{"formula": "YFe3Zn", "sg": "I4mm", "xc": "ML-r2SCAN", "interband ε2 averaged over 800–2500 nm": 39.5}
{"formula": "Au1 Co2 N3 Sn1 Ti4", "sg": "Pm", "xc": "ML-r2SCAN", "interband ε2 averaged over 800–2500 nm": 36.7}
{"formula": "Ca5 La1 Pd2", "sg": "I4/mcm", "xc": "ML-r2SCAN", "interband ε2 averaged over 800–2500 nm": 37.6}
{"formula": "Sc2Ni4GeSi", "sg": "Amm2", "xc": "ML-r2SCAN", "interband ε2 averaged over 800–2500 nm": 25.8}
{"formula": "AgTa3S6", "sg": "P321", "xc": "ML-r²SCAN+rVV10", "interband ε2 averaged over 800–2500 nm": 2.7}
{"formula": "Ru6 Ti7 W1", "sg": "R-3", "xc": "ML-r2SCAN", "interband ε2 averaged over 800–2500 nm": 23.4}
{"formula": "Mg12 Nd1", "sg": "I4/mmm", "xc": "ML-r2SCAN", "interband ε2 averaged over 800–2500 nm": 59.5}
{"formula": "HfYZn6", "sg": "P4/mmm", "xc": "ML-r2SCAN", "interband ε2 averaged over 800–2500 nm": 28.2}